{"formula": "C8H12ZnN6O4S2", "sg": "P21/c, #14", "xc": "ML-r²SCAN+rVV10", "electron effective mass [m₀]": 6.5}
{"formula": "Cs3Rb3YBiI6Cl6", "sg": "C2/c, #15", "xc": "ML-r²SCAN+rVV10", "electron effective mass [m₀]": 2.28}
{"formula": "calcium magnesium zinc selenide Ca3Mg2ZnSe6", "sg": "P21/c, #14", "xc": "ML-r²SCAN+rVV10", "electron effective mass [m₀]": 0.38}
{"formula": "strontium zinc sulfide SrZn3S4", "sg": "I-42m, #121", "xc": "ML-r²SCAN", "electron effective mass [m₀]": 0.242}
{"formula": "aluminum chromium cobalt oxide Al3CrCo2O12", "sg": "C2221, #20", "xc": "ML-r²SCAN+U", "electron effective mass [m₀]": 7.4}
{"formula": "sodium plutonium bromide Na3PuBr6", "sg": "R3, #146", "xc": "ML-r²SCAN+rVV10", "electron effective mass [m₀]": 35}
{"formula": "LiPO2F2", "sg": "R3c", "xc": "ML-r²SCAN", "electron effective mass [m₀]": 0.66}
{"formula": "Cs7Ba4Na7Bi2S8", "sg": "P-1, #2", "xc": "ML-r²SCAN+rVV10", "electron effective mass [m₀]": 0.36}